Estimates, from a fitted model

For each compound: ML-estimated forbidden gap [electron-volts]; ML-estimated Young's modulus [GPa]; ML-estimated hardness [GPa]; ML-estimated static dielectric constant; ML-estimated room-temperature thermal conductivity [W m⁻¹ K⁻¹]
Lu2Ag4Se5: 1.40 57 1.13 15.7 0.56
Ca0.604Eu0.3483Sm0.0387Ge1.01O2.97: 3.02 121 7.1 11.1 2.57
Eu0.05Tb0.95AsO4 (I41/a): 5.42 175 6.4 11.5 6.6
ReTeSe: 0.80 110 3.99 16.6 6.6
LiCaV0.15Al0.85F6 (P-31c): 5.17 92 4.36 6.4 3.07
IrP2.38Ge0.62 (Im-3): 0.83 247 14.0 18.7 17.4
Ag2HgSnS4: 1.38 39.6 1.26 12.0 0.72
EuTl2GeS4: 1.94 34.9 1.26 17.5 0.70
AlV(IrO4)2 (P21/c): 0.94 257 14.8 16.3 9.1
Mg0.61Mn0.39GeN2: 2.95 203 11.9 9.9 10.6
Ba3Ga3As5: 0.90 63 3.35 17.6 1.56
Cs2CoSe2: 2.14 20.8 1.07 7.7 0.84
Rb2NaVI6: 1.65 15.4 0.87 7.1 0.494
Ba0.96Sr0.04Si2: 1.27 65 3.55 17.8 3.56
LiSbSe1.9S0.1: 0.85 37.2 1.01 41.2 0.99
V2Tl4Se11: 1.06 24.4 0.95 19.9 0.497
CuGa0.8In0.2Se2: 1.50 73 3.04 10.8 3.43
Cs4CuP2Cl12: 2.12 16.8 1.16 6.3 0.493
ZrPt3S3.98Se0.02: 1.07 84 4.01 16.4 6.3
Mg3Fe2O6: 2.25 206 8.6 12.4 9.5
Bi2S2.7O0.3: 1.00 56 1.30 106 0.80
Cs4CaSe3: 3.19 17.7 0.63 8.1 0.66
BiZnAsO: 0.66 57 2.39 27.3 4.02
K0.01Cs0.99PrS2O8: 7.15 54 2.62 9.4 1.59